Surrogate-model predictions

| Compound | Method | Remark | Result |
|---|---|---|---|
| Rh$_2$P(110) (Fm$\bar{3}$m) deposited on NiAs(10$\bar{1}$1) (P6$_3$/mmc) | ML-r2SCAN+rVV10 | - | ideal work of separation (W$_{sep}$) 2.5 J/m² |
| Hf(0001) on Ta2Si(112) (CuAl2 structure) | ML-r2SCAN+rVV10 | this method has passed no lab check, and failed one on pairs that react | separation work 4.3 J/m² |
| Nb(110) deposited on layered boron nitride-structured BN(0001) | ML-r2SCAN+rVV10 | this method failed its lab check | separation work 0.4 J/m² |
| Mo(100) (Im$\bar{3}$m) deposited on NbRuSb(110) (F$\bar{4}$3m) | ML-r2SCAN+rVV10 | this method failed a lab check: work of separation | ideal work of separation (W$_{sep}$) 3.8 J/m² |
| W(110) deposited on Ta$_2$O$_5$(110) | ML-r2SCAN+rVV10 | this method failed a lab check: a work of adhesion's change between two substrates | separation work 1.7 J/m² |
| W(110) deposited on CoSi$_2$(110) | ML-r2SCAN+rVV10 | this method has passed no lab check, and failed one on pairs that react | separation work 4.6 J/m² |
| Na$_3$Sb(10$\bar{1}$0) (P6$_3$/mmc) deposited on BeS(110) (F$\bar{4}$3m) | ML-r2SCAN+rVV10 | - | ideal work of separation (W$_{sep}$) 0.4 J/m² |
| Pnma BiCuS2(001) on P6/mmm Li3N(10-10) | ML-r2SCAN+rVV10 | - | ideal work of separation (W$_{sep}$) 0.7 J/m² |